Machine-learning estimates, not calculations

ML-predicted r2SCAN+rVV10 gives P6/mmm SrPd5(0001) on Pnma YAlO3(110) (remark: this method failed a lab check: work of separation) a work of separation of 1.42 J/m^2.